Surrogate-model predictions

Calculations on the I4/mmm Pt2Si(100)/R-3m CuAlO2(01-12) interface with ML-estimated r2SCAN+rVV10 (remark: this method failed a lab check: work of separation) yield a work of separation of 1.07 J/m². With ML-estimated r2SCAN+rVV10, we obtain for the R-3m Bi(0001)/F-43m ZnS(110) interface (remark: this method failed a lab check: work of separation) a work of separation of 0.33 J/m².